Machine-learning estimates, not calculations

L12 CuAu3(111)/hexagonal Pd2Si(11-21) interface
functional: surrogate r²SCAN+rVV10
ideal work of separation: 2.49 J m-2

Pnma Cr3C2(101) on P63/mmc Hf(0001)
functional: surrogate r²SCAN+rVV10
ideal work of separation: 5.07 J m-2

B2 TbMg(100)/antifluorite Ir2P(111) interface
functional: surrogate r²SCAN+rVV10
ideal work of separation: 3.96 J m-2

hexagonal ZrB2(11-20)/rock-salt KF(100) interface
functional: surrogate r²SCAN+rVV10
remark: this method failed a lab check: work of separation
ideal work of separation: 0.73 J m-2